NaUWO6 [Imma]
functional: ML-r²SCAN+U
m_e*: 1.24 m₀

La2CuScO6 [P21/c]
functional: ML-r²SCAN+U
m_e*: 3.8 m₀

PbCuI2O7 [Pbcm]
functional: ML-DFT-r2SCAN
m_e*: 5.3 m₀

K2Cd3Te4 [Ibam]
functional: ML-DFT-r2SCAN
m_e*: 0.206 m₀

Ca2SnPtF12 [P-1]
functional: ML-DFT-r2SCAN
m_e*: 6.4 m₀

Rb2MgMnTl2Br8 [Cmcm]
functional: ML-r²SCAN+U+rVV10
m_e*: 1.07 m₀

Te13H12N4O2Se2 [P-1]
functional: ML-r²SCAN+rVV10
m_e*: 0.53 m₀

RuTaCo2O6 [P1]
functional: ML-r²SCAN+U
m_e*: 5.5 m₀

Ba3Sr3Ca2H4N4 [Cm]
functional: ML-DFT-r2SCAN
m_e*: 1.24 m₀

K10Au2I7Cl [Cm]
functional: ML-r²SCAN+rVV10
m_e*: 0.94 m₀

CoRuAsO6 [C2/c]
functional: ML-r²SCAN+U
m_e*: 2.46 m₀

VSi31O64 [C2]
functional: ML-DFT-r2SCAN
m_e*: 27.4 m₀

C6H12O4Te [C2/c]
functional: ML-r²SCAN+rVV10
m_e*: 3.1 m₀

NaKTiO3 [P43212]
functional: ML-r²SCAN+rVV10
m_e*: 4.0 m₀

Mg2Si2SbP3 [C2]
functional: ML-r²SCAN+rVV10
m_e*: 0.34 m₀

RbAgF4 [C2/c]
functional: ML-DFT-r2SCAN
m_e*: 7.6 m₀

RbSb2F7 [P21/c]
functional: ML-r²SCAN+rVV10
m_e*: 1.78 m₀

Li3Zn2Sr2Al3O10 [Pna21]
functional: ML-r²SCAN, without spin-orbit coupling, over all directions
m_e*: 0.46 m₀

C15H20Sc2O3 [Cc]
functional: ML-r²SCAN+rVV10
m_e*: 10.9 m₀

La3Ga5GeO14 [P321]
functional: ML-DFT-r2SCAN
m_e*: 0.43 m₀

Rb3VCo2I11 [P1]
functional: ML-r²SCAN+U+rVV10
m_e*: 11.1 m₀

Fr2BeZnFe2Te6 [P1]
functional: ML-r²SCAN+rVV10
m_e*: 5.3 m₀

K2SrZn2H8 [R-3m]
functional: ML-DFT-r2SCAN
m_e*: 0.67 m₀

Mg2In3TiS8 [R-3m]
functional: ML-DFT-r2SCAN
m_e*: 1.25 m₀